ML-r2SCAN gives triclinic Y3NbO7 (P-1) (remark: without LO-TO splitting) a maximum zone-center phonon frequency (no LO-TO splitting) of 834 cm^-1.
ML-r2SCAN predicts that Ca4Mg8SeS2O9 (Fddd) has an electron effective mass of 0.4 mₑ.
ML-r2SCAN gives CuCoP glass (atomic ratio Cu:Co:P = 75:18:7) (remark: a learned potential made the glass) a formation energy of 0.1 eV/atom.
an ML model of the study of adsorption in HSE06 (starting from r²SCAN's structures) gives the (01-11) surface plane of trigonal MgFe2CoNi19Sn (P-3m1) a HSE06 adsorption energy of Cl of -1.6 eV.
ML-r2SCAN gives Y3GaN (Cmcm) a compression modulus of 85 GPa.
ML-r2SCAN predicts that monoclinic Cd5NiO6 (C2/m) (remark: without LO-TO splitting) has a maximum zone-center phonon frequency (no LO-TO splitting) of 458 cm^-1.
ML-r²SCAN+rVV10 gives orthorhombic Ag3VSeS3 (Pmn21) a formation enthalpy of -0.4 eV/atom.
ML-r2SCAN predicts that dilute-limit Ni incorporation in cubic Ti (Pm-3n) has a solution enthalpy referenced to the pure solute element of -0.2 eV.
ML-r²SCAN+rVV10 gives Mo(110) deposited on Ta2O5(110) (remark: this method failed a lab check) an interfacial work of separation of 1.7 J/m².
ML-HSE06 predicts that a F substitutional on O (FO) in triclinic Y3Ta3GaAgO14 (P1) (remark: further charges may be stable) has a charge-state transition level (+/0) referenced to the VBM of 3.7 eV.
ML-r²SCAN+rVV10 gives WSi2N4 monolayer contacted by CoSi2(110) an unrelaxed W_sep of 0.3 J/m².
ML-r2SCAN predicts that tetragonal Sc2CN (P4/mmm) has a direction-averaged coefficient of linear thermal expansion (CLTE) at room temperature of 8 ×10⁻⁶ K⁻¹.